Machine-learning estimates, not calculations

With surrogate r2SCAN, we obtain for the +2 state of the interstitial Ta atom in BeO in P63mc (wurtzite) a migration barrier of 1.75 eV.

Calculations on the Re_Zn-V_Zn pair [-2] in ZnO (wurtzite) with estimated HSE06 yield an activation energy for migration of 1.94 eV.

With ML-predicted r2SCAN, we obtain for Sb migration by the vacancy mechanism in ZrN in Fm-3m (rock-salt, on N's site, paired with a vacancy of N) a migration barrier of 4.03 eV.

With ML-estimated r2SCAN, we obtain for Cr migration by the interstitial mechanism in WSe2 in P63/mmc (bulk 2H, charge +1) a rate-limiting migration barrier of 0.92 eV.

With estimated HSE06, we obtain for Co on Si moving with a neighbouring V_Si [+1] in Si in Fd-3m (diamond-cubic) a long-range migration barrier of 1.44 eV.

With estimated r2SCAN, we obtain for Ca atom at an interstitial site in charge state +2 in zinc-blende GaSb a hopping barrier for long-range diffusion of 1.31 eV.

With ML-r2SCAN, we obtain for vacancy-mediated Cl_Si (V_Si partner) with charge +2 in SiC in F-43m (3C) a long-range migration barrier of 5.6 eV.

Calculations on Y_Ti + V_Ti complex in TiC in Fm-3m (rock-salt) with surrogate r2SCAN yield a migration enthalpy of 4.93 eV.

Calculations on Sb migration by the interstitial mechanism in GeO2 in P3121 (α-quartz, charge +1) with ML-HSE06 yield a migration barrier of 0.8 eV.

Calculations on mobile interstitial Mn carrying total charge +2 in Sc2O3 (bixbyite) with ML-r2SCAN yield an activation energy for migration of 1.05 eV.

Calculations on vacancy-mediated Ca diffusion in CdTe in F-43m (zinc-blende, on Cd's site, paired with a vacancy of Cd, charge -2) with ML-estimated HSE06 yield a hopping barrier for long-range diffusion of 1.3 eV.

Calculations on Br hopping via vacancies in MgO in Fm-3m (rock-salt, on O's site, paired with a vacancy of O, charge +3) with ML-r2SCAN yield a migration barrier of 2.44 eV.